Surrogate-model predictions

| Formula | Functional | Remark | Work of separation [J/m²] |
|---|---|---|---|
| C49 ZrSi₂(010)/tetragonal Cu₂ZnSnSe₄(001) stack | ML-estimated r2SCAN+rVV10 | this method failed a lab check: work of separation | 2.56 |
| Ga(010) on SiO2(100) (rutile structure) | ML-estimated r2SCAN+rVV10 | this method failed a lab check: a work of adhesion's change between two substrates | 0.24 |
| Fm-3m BaO(100) on I41/a SrMoO4(001) | ML-estimated r2SCAN+rVV10 | - | 0.68 |
| orthorhombic FeAl₆(100)/monoclinic Ga₂O₃(100) stack | ML-estimated r2SCAN+rVV10 | this method failed a lab check: work of separation | 1.04 |
| tetragonal NbAs(101)/rhombohedral Ni₃Se₂(011̄2) stack | ML-estimated r2SCAN+rVV10 | - | 2.38 |
| Pnnm RuP2(001) on P63/mmc AgCoO2(0001) | ML-estimated r2SCAN+rVV10 | - | 2.2 |
| tetragonal PbClF(001)/hexagonal WSe₂(0001) stack | ML-estimated r2SCAN+rVV10 | - | 0.26 |
| tetragonal InBi(001)/tetragonal CuAl₂(101) stack | ML-estimated r2SCAN+rVV10 | - | 0.81 |
| Pm-3m BaNbO3(100) on Pm-3m TiRe(110) | ML-estimated r2SCAN+rVV10 | - | 2.73 |
| Pm-3m Po(100) on Cmce P(010) | ML-estimated r2SCAN+rVV10 | this method failed a lab check: work of separation | 0.4 |
| Cd(0001)/LaAlO₃(101̄4) interface | ML-estimated r2SCAN+rVV10 | this method failed a lab check: a work of adhesion's change between two substrates | 0.6 |
| hexagonal AlB₂(101̄2)/rock-salt HoN(100) stack | ML-estimated r2SCAN+rVV10 | this method failed a lab check: work of separation | 1.86 |
| tetragonal Nb₄O₅(100)/cubic Rb₂O(110) stack | ML-estimated r2SCAN+rVV10 | this method failed a lab check: work of separation | 2.9 |
| L21 Co₂FeAl(110)/hexagonal TaSi₂(101̄0) stack | ML-estimated r2SCAN+rVV10 | - | 3.67 |
| Cmcm NbB(001) on Cmcm Zr3AlN(021) | ML-estimated r2SCAN+rVV10 | - | 4.35 |
| hexagonal Tm(0001)/hcp Os(101̄0) stack | ML-estimated r2SCAN+rVV10 | - | 4.74 |